Approximate values from a learned model for known or invented materials

formula, functional, remark, Schottky barrier height for electrons [eV]
Pd(100)–ML GeS interface, ML-r2SCAN+rVV10 with HSE06 band edges, this method failed a lab check, 0.99
monolayer PtTe2 on Au(100), ML-r2SCAN+rVV10 with HSE06 band edges, this method failed a lab check, 0.79
In(001)–ML PbI2 interface, ML-r2SCAN+rVV10 with HSE06 band edges, this method failed a lab check, -0.20
monolayer ZrSe3 on Pb(100), ML-r2SCAN+rVV10 with HSE06 band edges, this method failed a lab check, 0.41
monolayer WSSe (Se side down) on Sb(01-12), ML-r2SCAN+rVV10 with HSE06 band edges, this method failed a lab check, 0.94
Zn(10-10)–ML Bi2Te3 interface, ML-r2SCAN+rVV10 with HSE06 band edges, this method failed a lab check, -0.64
Pt3Sn(111)–ML GeSe interface, ML-r2SCAN+rVV10 with HSE06 band edges, this method failed a lab check, 1.09
VN(100)–ML WS2 interface, ML-r2SCAN+rVV10 with HSE06 band edges, this method failed a lab check, 0.30